Calculated results with some random noise added

diamond-cubic Ge (space group Fd-3m), H_i-O_i complex by approximate HSE06 => binding energy of the +1 complex 0.45 eV
wurtzite GaN, Al at a site normally held by Ga and a single N interstitial on neighbouring sites by approximate HSE06 => fixed-charge binding energy (q = +2) 0.31 eV
4H-SiC (space group P63mc), Ga on Si's site next to a vacancy of Si by approximate HSE06 (remark: Ga_Si–v_Si(0) can rearrange into a lower defect; Ga_Si–v_Si can rearrange into a lower defect; v_Si can rearrange into a lower defect) => energy released by the reaction Ga_Si(0) + v_Si(0) → Ga_Si–v_Si(0) 0.42 eV
wurtzite AlN, nearest-neighbor pair of a Si atom occupying an Al site and S on the N site by approximate HSE06 => energy released by the reaction S_N(0) + Si_Al(+1) → S_N–Si_Al(+1) 0.34 eV
β-Ga2O3, Cl on O's site next to Zr on Ga's site by approximate HSE06 => equilibrium binding energy at the conduction band's bottom -0.8 eV
polar orthorhombic HfO2, first-neighbour pair formed by one Sr atom in place of a host Hf atom and the Sr_Hf substitutional defect by approximate HSE06 => binding energy for E_F pinned at mid-gap -0.82 eV
monoclinic ZrO2 (space group P21/c), Cl_O-Sr_Zr complex by approximate HSE06 (remark: the host may rearrange around Cl_O(+3); the host may rearrange around Sr_Zr(0)) => binding energy (positive if they attract) (Cl_O(+3) + Sr_Zr(0) + h⁺ → Cl_O–Sr_Zr(+4)) 1.15 eV
Hf0.5Zr0.5O2 in hafnia's polar orthorhombic form, with Hf and Zr in alternate (001) planes, Sc occupying one Hf site and the N-on-O substitution side by side by approximate HSE06 => fixed-charge binding energy (q = 0) 0.2 eV